formula & theory & unrelaxed work of separation [J/m²] \\
\hline
PtTe2/SnSe monolayer junction & ML-r2SCAN+rVV10 & 0.39 \\
ZrSiSe/ZrS3 monolayer junction & ML-r2SCAN+rVV10 & 0.30 \\
CuZn(110)/Bi2Se3 monolayer junction & ML-r2SCAN+rVV10 & 1.03 \\
Tl(0001)/PbI2 monolayer junction & ML-r2SCAN+rVV10 & 0.27 \\
monolayer WSe2 on TaSe2 & ML-r2SCAN+rVV10 & 0.32 \\
Mo(110)/GaSe monolayer junction & ML-r2SCAN+rVV10 & 1.36 \\
monolayer MoSSe (S side down) on RhTe2 & ML-r2SCAN+rVV10 & 0.32 \\
Pb(110)/MoSSe monolayer (S side down) junction & ML-r2SCAN+rVV10 & 0.48 \\
monolayer MoSSe (S side down) on graphite & ML-r2SCAN+rVV10 & 0.33 \\
Re(10-10)/HfSe2 monolayer junction & ML-r2SCAN+rVV10 & 1.58 \\
NiAl(110)/WS2 monolayer junction & ML-r2SCAN+rVV10 & 0.58 \\
1T-TaS2/PtS2 monolayer junction & ML-r2SCAN+rVV10 & 0.28 \\
monolayer ZrS2 on Mo(110) & ML-r2SCAN+rVV10 & 2.50 \\
Zr(0001)/GaTe monolayer junction & ML-r2SCAN+rVV10 & 2.22 \\
monolayer α-In2Se3 (octahedral In down) on As(0001) & ML-r2SCAN+rVV10 & 0.29 \\
VS2/GeS monolayer junction & ML-r2SCAN+rVV10 & 0.35 \\